All results below come from a machine-learned surrogate that estimates what the named method would give; none is a calculation or measurement. Some random noise has been added.

For the bulk-to-interface transfer energy (dopant energy at the best interface site minus that in the semiconductor) for an interstitial aluminum atom where LaS meets Ge(001) (remark: an idealized interface), the ML-estimated r²SCAN value is -2.2 eV.
In the ML-estimated r²SCAN description of the Co (hcp)/Si(001) interface with an interstitial zinc atom (remark: an idealized interface), the bulk-to-interface transfer energy (dopant energy at the best interface site minus that in the semiconductor) is -2.4 eV.
For reference, the ML-estimated r²SCAN interfacial segregation energy (energy at the preferred interface site, taking the semiconductor interior as zero) for zinc at a site normally held by Si at the junction of Hf₅Ge₃ (Mn5Si3 type) and SiGe(001) (remark: an idealized interface) is -1.0 eV.
Result for the H_i defect placed at the GdSi₂-on-Ge(111) interface (remark: an idealized interface), ML-estimated r²SCAN level, energy of segregation (dopant at the optimal interface site minus dopant in the semiconductor): -1.8 eV.
The ML-estimated r²SCAN data give the solute segregation energy (energy with the dopant at its preferred interface site less that with it in the semiconductor) for indium occupying one Ge site at the interface of NiSi₂ on Ge(111) (remark: an idealized interface) as -1.18 eV.
According to ML-estimated r²SCAN, the interface segregation energy for Ti₅Ge₃ on SiGe(110) with the gallium-on-Si substitution at the interface (remark: an idealized interface) equals about -0.7 eV.
Question: For carbon substituting for Si at the interface between YSb and Si(001) (remark: an idealized interface), what is the interface segregation energy in ML-estimated r²SCAN? Answer: -0.72 eV.
System: the oxygen interstitial located at the SiGe(110)/Mo₃Si boundary (remark: an idealized interface); functional: ML-estimated r²SCAN; bulk-to-interface segregation energy: -0.51 eV.
For one selenium atom in place of a host Si atom in the interfacial region of ErAu (relaxed from COD 1510124)/Si(111) (remark: an idealized interface), the ML-estimated r²SCAN interfacial segregation energy is -4.0 eV.
The ML-estimated r²SCAN number for the segregation energy (best interface site versus semiconductor bulk, negative values favour pile-up) of the Ho₀.₇Si₀.₃O₁.₄₁N₀.₁₆/Ge(001) heterointerface hosting a substitutional silicon atom (remark: an idealized interface; a learned potential made the glass) is about -1.7 eV.
With the ML-estimated r²SCAN functional, the segregation energy (minimum dopant energy over interface sites minus its energy within the semiconductor) for an interface between Ta₀.₉Nb₀.₁O₂.₅ and Si(001) containing zirconium at an interstitial site (remark: an idealized interface; a learned potential made the glass) works out to -1.3 eV.
The ML-estimated r²SCAN value of the interfacial dopant segregation energy for the indium-on-Si substitution at the junction of Ru and Si(110) (remark: an idealized interface) is -1.3 eV.
ML-estimated r²SCAN | the F_i defect at the interface of Si(111) with an overlayer of Zn (remark: an idealized interface) | segregation energy | -0.82 eV
